## SrY2Sc2 (space group R-3m)
ML-r²SCAN results
bulk modulus B_0: 32.0 GPa

## Pb3Ir2Te3 (space group R-3), iridium monovacancy (V_{Ir})
ML-r²SCAN with HSE06 band edges results
remark: further charges may be stable
charge-state transition level (0/−) referenced to the VBM: 0.14 eV

## Ti5Si3 on ZnS(110)
ML-r²SCAN results
specific interfacial energy: 0.29 J/m^2

## K20RhAs3S16F8 (space group Amm2)
ML-HSEsol results
formation energy from the elements: -1.55 eV per atom

## orthorhombic NiGe(001) contact to trigonal HfSe2(0001)
ML-r²SCAN+rVV10 with HSE06 band edges results
remark: this method failed a lab check
Schottky barrier height for electrons: 0.15 eV

## RbTaSi3O9 (space group P-6c2), neutral oxygen monovacancy (V_{O}), O-rich regime
ML-r²SCAN results
ΔE_f: 5.88 eV

## Be(0001) bonded to TaB(111)
ML-r²SCAN+rVV10 results
remark: this method failed a lab check
work of interfacial separation per unit area: 3.79 J/m^2

## CaCu2Nb3 (120) (space group Cmmm)
ML-PBEsol results
surface energy γ: 1.50 J/m^2

## GeAgTe3 (space group P-31m), neutral silver monovacancy (V_{Ag}), Ag-rich regime
ML-r²SCAN+rVV10 results
ΔE_f: 0.65 eV

## tetragonal Ba2SnO4(001)/trigonal BaMg2P2(10-11) interface
ML-r²SCAN+rVV10 with HSE06 band edges results
valence-band edge of Ba2SnO4 above that of BaMg2P2: -2.50 eV

## amorphous Al2O3/AlLa interface
ML-r²SCAN results
remark: a learned potential made the glass; this method failed a lab check
effective metal work function: 3.37 eV

## RbAuGeS3 (space group C2/m)
ML-r²SCAN+rVV10 results
bulk modulus B_0: 19.3 GPa

## Hg0.375Mg0.625S/InSb heterojunction (substrate: MgSe0.5625Te0.4375(001))
ML-HSE06 with spin–orbit coupling results
remark: this method failed a lab check
valence-band edge of Hg0.375Mg0.625S above that of InSb: -1.94 eV

## InCr5Se8 (space group Cm), (101) surface
ML-r²SCAN+rVV10 results
IP: 5.17 eV

## LaMg3As3 (space group C2/m)
ML-PBEsol results
estimated bandgap: 0.72 eV

## β-BiF3(101)/hexagonal CdS(10-10) interface
ML-r²SCAN+rVV10 with HSE06 band edges results
valence-band edge of BiF3 above that of CdS: -2.57 eV

## Cs5Ni5Pt7Au6 (01-11) (space group P3_221)
ML-r²SCAN results
surface energy γ: 0.51 J/m^2

## rhombohedral IrF3(11-20)/hexagonal GaN(0001)A junction, fit 2
ML-r²SCAN+rVV10 results
remark: this method failed a lab check
interface separation energy: 3.38 J/m^2

## Ca2Hf8Cu6As7Ru2 (space group I422)
ML-r²SCAN results
room-temperature resistivity: 74 μΩ-cm

## Sc2AlZnCuO6 (space group Cmcm), T/K = 300
ML-r²SCAN results
lattice thermal conductivity without isotope scattering: 10.7 W/mK

## amorphous Ge91Y9 oxide
an ML model of a learned potential results
mass density: 3.39 g/cc

## barium hexafluorogermanate (space group R-3m), lanthanum atom occupying a barium lattice site (La_{Ba}), at the defect's most favorable μ limit
ML-r²SCAN with HSE06 band edges results
remark: further charges may be stable
midgap formation energy: -0.40 eV

## crystalline Ti3Zr on amorphous HfO2 with 4.5 O/nm² between them
ML-r²SCAN results
remark: a learned potential made the glass; this method failed a lab check
effective metal work function: 3.56 eV

## ordered BeTe0.8S0.2 (space group R3m), sulfur antisite on the beryllium site (S_{Be})
ML-r²SCAN with HSE06 band edges results
remark: further charges may be stable
charge-state transition level (0/−) referenced to the VBM: 1.16 eV

## caesium oxide (space group P-3m1)
ML-optB86b-vdW results
estimated bandgap: 0.91 eV

## ordered CdTe0.8S0.2 (space group R3m), tellurium vacancy (V_{Te}) diffusion, ion charge: 2, path: the easiest
ML-r²SCAN on a learned potential's paths results
migration barrier E_m: 1.01 eV

## 1L-PbI2 on a Ni(100) electrode
ML-r²SCAN+rVV10 with HSE06 band edges results
remark: this method failed a lab check
Schottky barrier height for electrons: 1.00 eV

## ZnO(0001) covered by NbO
ML-r²SCAN results
specific interfacial energy: -3.16 J/m^2

## body-centered cubic Li(100)/rhombohedral BaTiO3(11-20) junction
ML-r²SCAN+rVV10 results
remark: this method failed a lab check
interface separation energy: 1.58 J/m^2

## BiW7(P2O7)8 (space group P-1), phosphorus vacancy (V_{P}) diffusion, ion charge: 2, path: the easiest
ML-r²SCAN+U on a learned potential's paths results
migration barrier E_m: 2.30 eV

## BaSiTeO6 (space group P312)
ML-DD-r²SCANH with spin-orbit coupling results
estimated bandgap: 7.06 eV

## Mn6O7F5 (space group Cm)
ML-r²SCAN+U results
estimated bandgap: 1.06 eV